As1 Sc3 Te1 (Pnma, No. 62)
functional: ML-r²SCAN
bulk modulus: 80 GPa

Gd4 Nd12 O23 (P1, No. 1)
functional: ML-r²SCAN
shear modulus: 50 GPa

GaIr2O6 (P-31m), (0001) surface
functional: ML-RPBE
adsorption energy of Cl by RPBE: 0.28 eV

ZnS0.25Te0.75/Ge on GaAs(110)
functional: ML-HSE06+SOC
remark: this method failed a lab check
hole barrier from the first layer into the second: -0.64 eV

single-layer PtSe2/Cd(10-10)
functional: ML-r2SCAN+rVV10 with HSE06 band edges
remark: this method failed a lab check
electron barrier: 0.68 eV

Cd12As7Te2 (P-6m2), (10-11) surface
functional: ML-GGA-PBEsol
work function: 4.79 eV

glassy PS9
functional: ML-r²SCAN
remark: a learned potential made the glass
static dielectric constant: 5.03

InAs/In0.125Al0.875Sb interface, strained to Al0.4375Ga0.5625Sb (001)
functional: ML-HSE06+SOC
remark: this method failed a lab check
electron barrier from the first layer into the second: 1.45 eV